ML estimates for possibly hypothetical materials (not simulated directly).

ML-r²SCAN+rVV10 run on orthorhombic InSbS3(001)/cubic KTaO3(110) (remark: this method failed a lab check) finished: work of separation W_sep = 0.42 J/m²
ML-r²SCAN+rVV10 run on fcc Ag(100)/tetragonal Li2CN2(101) (remark: this method failed a lab check) finished: work of separation W_sep = 0.48 J/m²